Properties predicted by machine learning for materials that may not exist

AlBiSe [Pnma], calculated at 300 K; ML-r2SCAN+rVV10; lattice thermal conductivity at a crystallite size of 100 nm 2.48 W/(m·K)
MgCdS2 [I-42d], at 300 K; ML-r²SCAN; lattice thermal conductivity at a crystallite size of 100 nm 3.40 W/(m·K)
MgCu₂SiTe₂S₂ [Cmcm], calculated at 300 K; ML-r²SCAN; lattice thermal conductivity at a crystallite size of 100 nm 1.82 W/(m·K)
GaBiS₃ [R3̄], calculated at 300 K; ML-r2SCAN+rVV10; lattice thermal conductivity at a crystallite size of 100 nm 1.24 W/(m·K)
Ir₂AlMg₆O₁₂ [C2/m], calculated at 300 K; ML-r²SCAN; lattice thermal conductivity at a crystallite size of 100 nm 7.0 W/(m·K)
BaLi2Mg2ZnSiTe7 [I-42m], at 300 K; ML-r2SCAN+rVV10; lattice thermal conductivity at a crystallite size of 100 nm 0.82 W/(m·K)
PaLiF₆ [R3̄], calculated at 300 K; ML-r²SCAN; lattice thermal conductivity at a crystallite size of 100 nm 1.41 W/(m·K)
TiV2O6H2 [P-3], at 300 K; ML-r2SCAN+rVV10; lattice thermal conductivity at a crystallite size of 100 nm 5.7 W/(m·K)
ordered InTe₀.₅Se₀.₅ [P6̄m2], calculated at 300 K; ML-r2SCAN+rVV10; lattice thermal conductivity at a crystallite size of 100 nm 3.06 W/(m·K)
SrGa2Te2S2 [Cccm], at 300 K; ML-r2SCAN+rVV10; lattice thermal conductivity at a crystallite size of 100 nm 1.19 W/(m·K)
Rb2Ba3Cu2As2S10 [C2/m], at 300 K; ML-r2SCAN+rVV10; lattice thermal conductivity at a crystallite size of 100 nm 0.48 W/(m·K)
VInMgO₄ [P4₁22], calculated at 300 K; ML-r2SCAN+U; lattice thermal conductivity at a crystallite size of 100 nm 8.0 W/(m·K)
LaOBr [P4/nmm], calculated at 300 K; ML-r²SCAN; lattice thermal conductivity at a crystallite size of 100 nm 4.27 W/(m·K)
Ba₆CoC₂N₇ [P2₁2₁2], calculated at 300 K; ML-r²SCAN; lattice thermal conductivity at a crystallite size of 100 nm 0.86 W/(m·K)
BMoO3 [Pnma], at 300 K; ML-r2SCAN+U; lattice thermal conductivity at a crystallite size of 100 nm 11.3 W/(m·K)
Cs₂MoO₆Se [Pnma], calculated at 300 K; ML-r²SCAN; lattice thermal conductivity at a crystallite size of 100 nm 0.63 W/(m·K)